Surrogate-model predictions

| Crystal | Space group | Case | Theory | Remark | Result |
|---|---|---|---|---|---|
| m-ZrO2 | - | Ta_Zr substitutional defect and one P atom in place of a host O atom side by side | ML-HSE06 | shallow levels aren't counted | transition level above valence band (0/-1) 4.76 eV |
| polar orthorhombic HfO2 | - | Ni_i defect paired with one H atom in an interstitial position at nearest-neighbour distance | ML-predicted HSE06 | shallow levels aren't counted | E(+1/-1) − E_VBM 3.96 eV |
| h-BN | P63/mmc | Cu interstitial next to an extra Na atom between lattice sites | surrogate HSE06 | shallow levels aren't counted | ε(+1/0) above the valence band maximum 2.97 eV |
| wurtzite GaN | - | first-neighbour pair formed by the N_Ga substitutional defect and an interstitial Li atom | ML-estimated HSE06 | shallow levels aren't counted | position of the 0/-1 level above the VBM 3.14 eV |
| α-quartz SiO2 | - | Nb-on-Si substitution immediately neighbouring an extra Na atom between lattice sites | ML-predicted HSE06 | shallow levels aren't counted | transition level above valence band (0/-2) 7.38 eV |
| wurtzite AlN | P63mc | nearest-neighbour configuration of the C-on-Al substitution and the Mo_Al substitutional defect | estimated HSE06 | shallow levels aren't counted | ε(-3/-4) referenced to the valence band edge 5.38 eV |
| Si | - | interstitial vanadium complexed with a silver substitutional | ML-predicted HSE06 | shallow levels aren't counted | charge-state transition level (0/-) referenced to the VBM 0.92 eV |
| alpha-Al2O3 | - | substitutional Zn on the Al site paired with Ca on the Al sublattice at nearest-neighbour distance | ML-estimated HSE06 | shallow levels aren't counted | transition level above valence band (+1/0) 0.67 eV |
| 4H-SiC | P63mc | Ge_Si-Mn_i pair | ML-estimated HSE06 | shallow levels aren't counted | E(+2/+1) − E_VBM 1.07 eV |
| bulk 2H-MoS2 | - | Zn_Mo-S_i complex | estimated HSE06 | shallow levels aren't counted | ε(-1/-2) referenced to the valence band edge 1.33 eV |
| bixbyite In2O3 | - | Be on In's site next to Re on In's site | ML-estimated HSE06 | shallow levels aren't counted | transition level above valence band (+3/+2) 1.72 eV |
| InGaZnO4 | P2/m | Ba on Zn's site next to Sc on In's site, an ordered alloy | ML-predicted HSE06 | shallow levels aren't counted | position of the +1/0 level above the VBM 0.53 eV |